Surrogate-model predictions

Task: estimate the surrogate r2SCAN result for Si on the F site paired with a F vacancy [0] in CaF2 (fluorite-type).
Answer: migration enthalpy 2.03 eV